Neither calculated nor measured, every value below is a machine-learned model's estimate of what the named method would find. Some random noise has been added.

The neutral-state binding energy obtained with estimated HSE06 for the Cu_Ge substitutional defect directly beside Si at a site normally held by Ge in Ge is 0.03 eV.
Using estimated HSE06, we find that the neutral-state binding energy for a defect pair in germanium with an interstitial Pd atom next to Ca at a site normally held by Ge is 1.95 eV.
This section concerns a cluster of two Te and one As substituted next to a vacancy in germanium, whose total binding energy (fully separated minus clustered, neutral charge states throughout) in estimated HSE06 is 6.0 eV.
For reference, the estimated HSE06 pair dissociation energy (energy needed to split the neutral pair into isolated neutral defects) for a defect pair in SiGe, ordered as zinc blende (the real alloy is random) with an extra Pt atom between lattice sites next to Pd at an interstitial site is 1.42 eV.
Note on the Pt_Ge substitutional defect with an extra vanadium atom between lattice sites as its nearest neighbour in SiGe (F-43m): complex binding energy (sum of the two neutral formation energies minus that of the neutral pair) with estimated HSE06 is about 1.41 eV.
Estimated HSE06 predicts the interstitial trapping energy (energy before capture minus energy after, neutral charge states throughout) for an extra Fe atom between lattice sites bound to the Sn2V cluster in silicon to be 2.7 eV.
Next is Li at a site normally held by Si and Li on the Si sublattice on neighbouring sites in silicon, where estimated HSE06 puts the pair stabilization energy (energy saved by combining two neutral defects into a neutral complex) at about 2.16 eV.
The estimated HSE06 functional places the stepwise interstitial binding energy for the defect in silicon made by adding an interstitial H atom to a cluster of one N substituted next to a vacancy (remark: all defects neutral) at 2.40 eV.
Note on a defect pair in SiGe (F-43m) with Ru occupying one Si site next to substitutional Sb on the Ge site: pair binding energy (neutral charge states, negative if unbound) with estimated HSE06 is 1.5 eV.
Our estimated HSE06 estimate of the binding energy for substitutional W on the Ge site directly beside one Ag atom in place of a host Ge atom in Ge (Fd-3m) (remark: all defects neutral) is 0.4 eV.
Checked the estimated HSE06 complex binding energy (sum of the two neutral formation energies minus that of the neutral pair) for the nearest-neighbour pair of an interstitial Fe atom and Pt at a site normally held by Ge in SiGe, ordered as zinc blende (the real alloy is random) and got 1.9 eV.
For an extra H atom between lattice sites and Te on a host lattice site on neighbouring sites in germanium, the neutral-pair binding energy (positive when the pair is more stable than its separate neutral parts) expected from estimated HSE06 is about 0.8 eV.
In this work, the pairwise binding energy for the nearest-neighbour configuration of a single Sc atom replacing Ge and Ba substituting for Si in SiGe, ordered as zinc blende (the real alloy is random) (remark: all defects neutral) at the estimated HSE06 level is about 2.96 eV.
Next is the defect in silicon made by adding a single Pd interstitial to a cluster of four S substituted next to a vacancy (remark: all defects neutral), where estimated HSE06 puts the interstitial-to-cluster binding energy at about 0.9 eV.
